Surrogate-model predictions

At the surrogate r2SCAN level, Bi hopping via vacancies in TaC (Fm-3m) (rock-salt, on C's site, paired with a vacancy of C) shows a rate-limiting migration barrier of 4.5 eV.
According to ML-predicted r2SCAN, the +1 state of Sb(i) in SnO (tetragonal) has a migration energy of 0.76 eV.
According to ML-estimated r2SCAN, the interstitial B atom in charge state +1 in Y2O3 (bixbyite) has a long-range migration barrier of 1.58 eV.
At the surrogate r2SCAN level, vacancy-assisted Zn on Pt sites (with V_Pt) in Pt (Fm-3m) (fcc) shows a hopping barrier for long-range diffusion of 1.33 eV.
According to estimated r2SCAN, Se_O bound to a nearest-neighbour O vacancy with charge 0 in Ga2O3 (β-phase) has a migration enthalpy of 3.62 eV.
At the estimated r2SCAN level, the N_As–V_As complex carrying total charge +1 in AlAs (zinc-blende) shows a migration energy of 2.59 eV.
According to ML-predicted HSE06, Y(i) with charge +1 in hexagonal La2O3 has a long-range migration barrier of 1.48 eV.
At the ML-estimated r2SCAN level, the +1 state of interstitially diffusing La in β-Si3N4 shows a migration barrier of 0.33 eV.
At the surrogate r2SCAN level, the Ti interstitial [+4] in ZrO2 (tetragonal) shows a migration enthalpy of 2.43 eV.
According to estimated HSE06, the +2 state of C(i) in HfO2 (P21/c) (monoclinic) has a rate-limiting migration barrier of 1.42 eV.
According to estimated HSE06, H migration by the vacancy mechanism in Ge (Fd-3m) (diamond-cubic, on Ge's site, paired with a vacancy of Ge, charge +1) has a kinetic barrier to long-range diffusion of 1.31 eV.
According to ML-estimated r2SCAN, mobile interstitial W in charge state 0 in 3C-SiC has a migration barrier of 2.07 eV.